| formula | case | theory | remark | acceptor level (0/-1) above E$_v$ [eV] |
|---|---|---|---|---|
| triclinic dimagnesium diborate | $\mathrm{N_{O}}$ center | ML-r2SCAN with HSE06 band edges | further charges may be stable | 2.79 |